Surrogate-model predictions

Q: What does ML-r2SCAN+rVV10 give for cubic AlAs(100) covered by α-NdB₃O₆(101̄)?
A: The W_sep is 0.86 J/m2.

Task: estimate the ML-r2SCAN+rVV10 result for CuPd(110) on molybdenum disilicide-type WSi₂(001) (remark: this method has passed no lab check, and failed one on pairs that react).
Answer: W_sep 4.02 J/m2

Task: estimate the ML-r2SCAN+rVV10 result for M-LiTa₃O₈(110) covered by cubic YbHg(110) (remark: this method failed a lab check: work of separation).
Answer: W_sep 1.83 J/m2

Q: What does ML-r2SCAN+rVV10 give for bct In(101) covered by hexagonal Zn(0001)?
A: The W_sep is 0.97 J/m2.